Approximate values from a learned model for possibly hypothetical materials:

When Tb substituting for Zn in tetragonal MgZnSe2 in #122 is calculated with ML-HSE06 (remark: further charges may be stable; 4f levels left out), the (0/+) thermodynamic transition level above the valence band edge is 3.0 eV.

When a Pb(110) contact to 1L-PdSe2 is calculated with ML-r²SCAN+rVV10 with HSE06 band edges (remark: this method failed a lab check), the Schottky barrier height for electrons is 0.7 eV.

We ran ML-r2SCAN on monoclinic Zn3MoN4 (130) in #12 and found that its IP is 5.1 eV.

We ran ML-r²SCAN+rVV10 on rhombohedral RbPa3O8 (0001) in #166 and found that its IP is 3.3 eV.

We ran ML-r2SCAN on monoclinic Pu2In8Ag7Pd2O28 in #12 and found that its enthalpy of formation is -1.3 eV atom⁻¹.

When triclinic Sc4V2O11 in #2 (at 300 kelvin) is calculated with ML-r²SCAN+U, the κ_lat without phonon-isotope scattering is 2.4 W/mK.

When the GaP(110)/YC2 interface is calculated with ML-r²SCAN with HSE06 band edges (remark: this method failed a lab check), the Schottky barrier height for electrons is 1.1 eV.

We ran ML-r²SCAN+rVV10 with HSE06 band edges on the BeAl2O4(100)/Rh(111) interface and found that its Schottky barrier height for electrons is 5.6 eV.